# Approximate values from a learned model for materials that may not exist (not first-principles results)

compound  space group  functional  hole eff. mass [m0]
YAgTeO  P21  ML-r2SCAN+rVV10  0.55
lithium tantalum selenide LiTaSe₂  R3m  ML-r2SCAN+rVV10  0.67
AlGaPoSe₄  I4/m  ML-r2SCAN+rVV10  1.11
rubidium sodium technetium bromide RbNaTcBr₆  P3̄1c  ML-r2SCAN+rVV10  11.0
SrBiBTe₄  C2/m  ML-r2SCAN+rVV10  0.49
lanthanum yttrium gallium oxide LaYGa₂O₆  Ibca  ML-DFT (r2SCAN)  2.94
ordered Hf₀.₅Zr₀.₅TaGa₂N₅  P2₁/m  ML-DFT (r2SCAN)  1.12
Cd3TeSe2  I-4m2  ML-r2SCAN+rVV10  0.65